{"compound": "AgY3Te5", "space_group": "C2/m", "method": "ML-HSE06", "estimated E_gap [eV]": 0.95}
{"compound": "Nb3SbP6O24", "space_group": "No. 146", "method": "ML-HSE06", "estimated E_gap [eV]": 2.78}
{"compound": "C14H12O8Ca2", "space_group": "No. 88", "method": "ML-HSE06", "estimated E_gap [eV]": 5.48}
{"compound": "ordered Sc0.125Ga0.875N", "space_group": "No. 156", "method": "ML-HSE06", "estimated E_gap [eV]": 3.38}
{"compound": "CuAlNb2O6", "space_group": "No. 29", "method": "ML-DD-r2SCANH with spin-orbit coupling", "estimated E_gap [eV]": 1.81}
{"compound": "Ru4C2I", "space_group": "No. 74", "method": "ML-HSE06", "estimated E_gap [eV]": 0.00}
{"compound": "Y2Te4Se11", "space_group": "No. 15", "method": "ML-HSE06", "estimated E_gap [eV]": 1.29}
{"compound": "PdTi3O8", "space_group": "No. 166", "method": "ML-HSE06", "estimated E_gap [eV]": 2.72}
{"compound": "NaMg2InSe4", "space_group": "I-42m", "method": "ML-G0W0 with spin-orbit coupling", "estimated E_gap [eV]": 3.59}
{"compound": "Ga2Al", "space_group": "No. 70", "method": "ML-HSE06", "estimated E_gap [eV]": 0.00}
{"compound": "MnK3N3", "space_group": "No. 12", "method": "ML-HSEsol", "estimated E_gap [eV]": 1.89}
{"compound": "CoBiF6·4H2O", "space_group": "P21/c", "method": "ML-HSE06", "estimated E_gap [eV]": 4.80}
{"compound": "Lu3Ca2N4", "space_group": "No. 12", "method": "ML-HSE06", "estimated E_gap [eV]": 0.00}
{"compound": "AgMgGaS3", "space_group": "Cm", "method": "ML-GW (G0W0 from r2SCAN)", "estimated E_gap [eV]": 2.49}
{"compound": "CoK5O2Se", "space_group": "No. 99", "method": "ML-HSE06", "estimated E_gap [eV]": 2.35}
{"compound": "Bi4ZrScCa2", "space_group": "No. 10", "method": "ML-HSE06", "estimated E_gap [eV]": 0.00}